Rough figures, taken from calculations and perturbed at random

* aluminum nitride (AlN), Ge–Hf complex (Ge<sub>Al</sub>–Hf<sub>Al</sub>): approximate HSE binding energy (positive if they attract) (Ge_Al(-1) + Hf_Al(+1) → Ge_Al–Hf_Al(0)) 1.12 eV